{"formula": "Al3PSe3", "sg": "Cmc21", "case": "Al vacancy, in the growth that favours it most", "xc": "ML-r²SCAN with HSE06 band edges", "remark": "further charges may be stable", "midgap formation energy [eV]": 2.12}
{"formula": "MgZnS2", "sg": "P-4m2", "case": "Cr on Zn's site, in the growth that favours it most", "xc": "ML-r²SCAN with HSE06 band edges", "remark": "further charges may be stable", "midgap formation energy [eV]": 0.87}
{"formula": "ZnGeAsP", "sg": "Cc", "case": "Si_Ge", "xc": "an ML model of the study of a defect (r²SCAN, against HSE06's band edges)", "remark": "further charges may be stable", "E_form (mid-gap Fermi level, growth conditions favoring the defect) [eV]": 0.08}
{"formula": "KAc2AsTe2", "sg": "P-3m1", "case": "O_As, at the chemical potential limit most favorable to the defect", "xc": "ML-r²SCAN+rVV10 with HSE06 band edges", "remark": "further charges may be stable", "midgap formation energy [eV]": 0.46}
{"formula": "Ga2Se3 (gallium sesquiselenide)", "sg": "Cc", "case": "F_Se", "xc": "an ML model of the study of a defect (r²SCAN, against HSE06's band edges, with one trapped carrier's self-interaction removed)", "remark": "further charges may be stable", "E_form (mid-gap Fermi level, growth conditions favoring the defect) [eV]": 1.05}
{"formula": "CaSiO3 (monocalcium silicate)", "sg": "P-1", "case": "La_Ca, at the chemical potential limit most favorable to the defect", "xc": "ML-r²SCAN with HSE06 band edges", "remark": "further charges may be stable", "midgap formation energy [eV]": -0.70}
{"formula": "Zn3In4Te9", "sg": "C2", "case": "In vacancy, in the growth that favours it most", "xc": "ML-r²SCAN with HSE06 band edges", "remark": "further charges may be stable", "midgap formation energy [eV]": 1.46}
{"formula": "Ga2Te5 (digallium pentatelluride)", "sg": "I4/m", "case": "H_i, at the chemical potential limit most favorable to the defect", "xc": "ML-r²SCAN+rVV10 with HSE06 band edges", "remark": "further charges may be stable", "midgap formation energy [eV]": 1.62}
{"formula": "ZnGeSb2", "sg": "I-42d", "case": "Ge on Zn's site, in the growth that favours it most", "xc": "ML-r²SCAN+rVV10 with HSE06 band edges", "remark": "further charges may be stable", "midgap formation energy [eV]": 1.28}
{"formula": "Bi3Ga5O12", "sg": "Ia-3d", "case": "Mg_Ga, at the chemical potential limit most favorable to the defect", "xc": "ML-r²SCAN with HSE06 band edges", "remark": "further charges may be stable", "midgap formation energy [eV]": -0.63}
{"formula": "ZnCd3Te4", "sg": "P-43m", "case": "Ne_i", "xc": "an ML model of the study of a defect (r²SCAN+rVV10, against HSE06's band edges)", "remark": "further charges may be stable", "E_form (mid-gap Fermi level, growth conditions favoring the defect) [eV]": 1.30}
{"formula": "epsilon-gallium monoselenide", "case": "N_Se, at the chemical potential limit most favorable to the defect", "xc": "ML-r²SCAN+rVV10 with HSE06 band edges", "remark": "further charges may be stable", "midgap formation energy [eV]": 1.41}
{"formula": "Fr2SiB4O9", "sg": "C2", "case": "Fr on Si's site, in the growth that favours it most", "xc": "ML-r²SCAN with HSE06 band edges", "remark": "further charges may be stable", "midgap formation energy [eV]": 4.04}
{"formula": "GeS", "sg": "Pnma", "case": "As on Ge's site", "xc": "an ML model of the study of a defect (r²SCAN+rVV10, against HSE06's band edges)", "remark": "further charges may be stable", "E_form (mid-gap Fermi level, growth conditions favoring the defect) [eV]": 1.09}
{"formula": "sinoite (disilicon dinitride oxide)", "case": "F_O", "xc": "an ML model of the study of a defect (r²SCAN, against HSE06's band edges)", "remark": "further charges may be stable", "E_form (mid-gap Fermi level, growth conditions favoring the defect) [eV]": 1.68}
{"formula": "CsTlSe2", "sg": "C2/c", "case": "V_Tl, at the chemical potential limit most favorable to the defect", "xc": "ML-r²SCAN with HSE06 band edges", "remark": "further charges may be stable", "midgap formation energy [eV]": 1.23}
{"formula": "Ca2AgBiS4", "sg": "Fmm2", "case": "Sb_Bi, at the chemical potential limit most favorable to the defect", "xc": "ML-r²SCAN with HSE06 band edges", "remark": "further charges may be stable", "midgap formation energy [eV]": 0.18}
{"formula": "Cs2LiAl3F12", "sg": "R-3m", "case": "Be_Al, at the chemical potential limit most favorable to the defect", "xc": "ML-r²SCAN with HSE06 band edges", "remark": "further charges may be stable", "midgap formation energy [eV]": 0.01}
{"formula": "Rb2Mg2Ti2O7", "sg": "P-3m1", "case": "Tm_Ti", "xc": "an ML model of the study of a defect (r²SCAN, against HSE06's band edges, with one trapped carrier's self-interaction removed)", "remark": "further charges may be stable", "E_form (mid-gap Fermi level, growth conditions favoring the defect) [eV]": 1.09}
{"formula": "Bi2Se2O9", "sg": "Pbcn", "case": "Se_i, at the chemical potential limit most favorable to the defect", "xc": "ML-r²SCAN with HSE06 band edges", "remark": "further charges may be stable", "midgap formation energy [eV]": 2.67}
{"formula": "Bi2Sb2W3S11O4", "sg": "I-4", "case": "interstitial Li", "xc": "an ML model of the study of a defect (r²SCAN, against HSE06's band edges)", "remark": "further charges may be stable", "E_form (mid-gap Fermi level, growth conditions favoring the defect) [eV]": 0.44}
{"formula": "PbSe (lead monoselenide)", "sg": "Fm-3m", "case": "Ga_Pb, at the chemical potential limit most favorable to the defect", "xc": "ML-r²SCAN+rVV10 with HSE06 band edges", "remark": "further charges may be stable", "midgap formation energy [eV]": 0.49}
{"formula": "Sr2DyNbO6", "sg": "P21/c", "case": "Zr_Nb, at the chemical potential limit most favorable to the defect", "xc": "ML-r²SCAN with HSE06 band edges", "remark": "further charges may be stable", "midgap formation energy [eV]": -0.47}
{"formula": "α-trilithium borate", "case": "Na_Li, at the chemical potential limit most favorable to the defect", "xc": "ML-r²SCAN with HSE06 band edges", "remark": "further charges may be stable", "midgap formation energy [eV]": 0.40}
{"formula": "Cu3In2GaSe6", "sg": "C2", "case": "Hf_In, at the chemical potential limit most favorable to the defect", "xc": "ML-r²SCAN with HSE06 band edges", "remark": "further charges may be stable", "midgap formation energy [eV]": 0.97}
{"formula": "Mg4Si2O7F2", "sg": "P21/c", "case": "S_F, at the chemical potential limit most favorable to the defect", "xc": "ML-r²SCAN with HSE06 band edges", "remark": "further charges may be stable", "midgap formation energy [eV]": 2.97}
{"formula": "Ba2ErVO6", "sg": "C2/m", "case": "Rh_V", "xc": "an ML model of the study of a defect (r²SCAN, against HSE06's band edges)", "remark": "further charges may be stable", "E_form (mid-gap Fermi level, growth conditions favoring the defect) [eV]": 0.41}
{"formula": "C11H12N4", "sg": "P-1", "case": "H vacancy, in the growth that favours it most", "xc": "ML-r²SCAN+rVV10 with HSE06 band edges", "remark": "further charges may be stable", "midgap formation energy [eV]": 1.65}
{"formula": "In2WO6", "sg": "P42/mnm", "case": "V_W, at the chemical potential limit most favorable to the defect", "xc": "ML-r²SCAN with HSE06 band edges", "remark": "further charges may be stable", "midgap formation energy [eV]": 8.60}
{"formula": "LiNbO2 (lithium niobite)", "sg": "P63/mmc", "case": "N_O, at the chemical potential limit most favorable to the defect", "xc": "ML-r²SCAN with HSE06 band edges", "remark": "further charges may be stable", "midgap formation energy [eV]": 0.03}
{"formula": "Tb3CuSiSe7", "sg": "P63", "case": "W_i, at the chemical potential limit most favorable to the defect", "xc": "ML-r²SCAN with HSE06 band edges", "remark": "further charges may be stable", "midgap formation energy [eV]": 3.66}